* K(110) on ZrO2(−111) (baddeleyite structure): ML-r2SCAN+rVV10 with HSE06 band edges E$_{c}$ − E$_{F}$ at the interface 0.38 eV
* Tl/ZnSe(001): ML-r²SCAN interface energy E$_{int}$ 0.21 J/m^2